Estimates, from a fitted model

# ML-estimated formation energy [eV/atom]; ML-estimated average atomic volume [Å³ per atom]
TiCrAg2S6 | -0.76 19.10
Ir0.95Zr0.05F3 | -1.5 12.42
HgCClO | -0.68 20.6
B3Cl5 | -0.9 24.3
Sm2SeI2O11 | -1.7 14.96
Mg3TiZn2Cr6O16 | -2.6 10.26
Cd2Sn | -0.01 25.5
ZrCO4 | -2.7 10.28
Yb3Ni2 | -0.29 23.3
Ir0.9Sn0.1O2 | -0.9 10.78
CaPt | -0.9 21.4
SiMo9H6O32 | -1.8 12.57
OMn2 | -1.2 11.64
PGeW | -0.28 14.98
NaNbS3 | -1.1 21.1
bromine(I) fluoride (BrF) | -0.58 21.9
AgMgBr3 (space group Pnma) | -1.3 25.6
Cu2AlH7 (space group C2/c) | 0.07 9.52
AsSeCl9 (space group Ima2) | -0.53 28.0
Eu3PBr3 (space group Pm-3m) | -2.1 32.2
Rb2AgCl3 | -1.7 30.9
HoB2S4 | -1.2 17.45
Pr2(SeO3)3 | -2.1 14.97
neodymium digermanate (Nd2Ge2O7) | -2.9 13.26
NbTe2F | -1.2 24.3
WAu4SeO11 | -0.66 14.36
Cr3Se5 | -0.69 19.70
GaN0.97O0.03 | -0.76 11.45
K0.97Rb0.03I | -1.7 44.4
TbIO | -3.0 24.0
PbSiS3 | -0.73 23.6
HoGaO3 | -3.1 11.61